ML-r2SCAN gives glassy Al-Y-Si-B-O (cation ratio Al:Y:Si:B = 68:18:12:2) (remark: a learned potential made the glass) a DC dielectric constant of 9.5.
ML-r2SCAN predicts that amorphous Hf46La38Si16 oxide (remark: a learned potential made the glass) has a DC dielectric constant of 18.6.
ML-r2SCAN predicts that glassy Si-Ti-Y-O (cation ratio Si:Ti:Y = 36:32:32) (remark: a learned potential made the glass) has a DC dielectric constant of 13.9.
ML-r2SCAN gives glassy In-Sn-Na-O (cation ratio In:Sn:Na = 54:24:22) (remark: a learned potential made the glass) a DC dielectric constant of 14.2.
ML-r2SCAN predicts that amorphous Sr69Nb27Hf4 oxide (remark: a learned potential made the glass) has a DC dielectric constant of 14.7.
ML-r2SCAN predicts that amorphous Te73Mo27 oxide (remark: a learned potential made the glass) has a DC dielectric constant of 25.0.
ML-r2SCAN predicts that glassy Zr-La-Hf-Si-O (cation ratio Zr:La:Hf:Si = 49:19:19:13) (remark: a learned potential made the glass) has a DC dielectric constant of 20.2.
ML-r2SCAN gives glassy Sn-Mg-In-W-O (cation ratio Sn:Mg:In:W = 59:20:13:8) (remark: a learned potential made the glass) a DC dielectric constant of 14.5.
ML-r2SCAN predicts that amorphous Mo92Hf4Ta4 oxynitride with 16% N (remark: a learned potential made the glass) has a DC dielectric constant of 16.6.
ML-r2SCAN predicts that glassy indium-germanium-selenium-sulfur (11 at.% In, 3 at.% Ge, 22 at.% Se and 64 at.% S) (remark: a learned potential made the glass) has a DC dielectric constant of 8.4.
ML-r2SCAN predicts that glassy Pb-doped TeO2 (15 cation % Pb) (remark: a learned potential made the glass) has a DC dielectric constant of 24.0.
ML-r2SCAN predicts that glassy In-Ti-Si-O (cation ratio In:Ti:Si = 63:19:18) (remark: a learned potential made the glass) has a DC dielectric constant of 15.2.
ML-r2SCAN gives glassy Ta-Ga-Sn-O (cation ratio Ta:Ga:Sn = 73:20:7) (remark: a learned potential made the glass) a DC dielectric constant of 15.9.
ML-r2SCAN gives amorphous Sb66Zn10S13Te11 (remark: a learned potential made the glass) a DC dielectric constant of 38.4.
ML-r2SCAN gives glassy Al31.8Y11.8O38.3N18 (remark: a learned potential made the glass) a DC dielectric constant of 12.3.
ML-r2SCAN gives glassy magnesium-nitrogen (76 at.% Mg and 24 at.% N, ρ = 2.373 g/cm³) (remark: a learned potential made the glass) a DC dielectric constant of 13.5.
ML-r2SCAN gives amorphous Mo80Hf20 oxide (remark: a learned potential made the glass) a DC dielectric constant of 12.5.
ML-r2SCAN gives glassy Sn-Ga-Nb-O (cation ratio Sn:Ga:Nb = 62:32:6) (remark: a learned potential made the glass) a DC dielectric constant of 14.1.
ML-r2SCAN predicts that amorphous Ge21Ag4Si49Te26 (remark: a learned potential made the glass) has a DC dielectric constant of 19.8.
ML-r2SCAN predicts that amorphous Ag20Sb18Se38Te24 (remark: a learned potential made the glass) has a DC dielectric constant of 30.5.
ML-r2SCAN predicts that glassy Hf33.4Mg3.1Al2.3O36.7N24.5 (remark: a learned potential made the glass) has a DC dielectric constant of 22.5.
ML-r2SCAN predicts that amorphous Al69Hf19Ti12 oxide (remark: a learned potential made the glass) has a DC dielectric constant of 12.4.
ML-r2SCAN predicts that amorphous In40Sn35Ga17Zr8 oxide (remark: a learned potential made the glass) has a DC dielectric constant of 15.5.
ML-r2SCAN predicts that amorphous Cr71Si18Al11 oxide (remark: a learned potential made the glass) has a DC dielectric constant of 8.7.
ML-r2SCAN gives amorphous La60Hf32Co8 oxide (remark: a learned potential made the glass) a DC dielectric constant of 23.3.
ML-r2SCAN gives amorphous Ir89Si11 oxide (remark: a learned potential made the glass) a DC dielectric constant of 12.9.
ML-r2SCAN gives amorphous Sn54As46 oxide (remark: a learned potential made the glass) a DC dielectric constant of 11.5.
ML-r2SCAN predicts that glassy Zn-Ga-Si-O (cation ratio Zn:Ga:Si = 58:22:20) (remark: a learned potential made the glass) has a DC dielectric constant of 10.2.
ML-r2SCAN gives glassy Al21.2Sc12.6Hf5.6Zr3.9O30.6N26.1 (remark: a learned potential made the glass) a DC dielectric constant of 16.9.
ML-r2SCAN predicts that amorphous Ta58Si42 oxynitride with 50% N (remark: a learned potential made the glass) has a DC dielectric constant of 15.6.
ML-r2SCAN gives glassy germanium-tellurium-selenium (42 at.% Ge, 27 at.% Te and 31 at.% Se) (remark: a learned potential made the glass) a DC dielectric constant of 20.5.
ML-r2SCAN predicts that glassy W-Si-La-Y-O (cation ratio W:Si:La:Y = 38:35:16:11) (remark: a learned potential made the glass) has a DC dielectric constant of 9.7.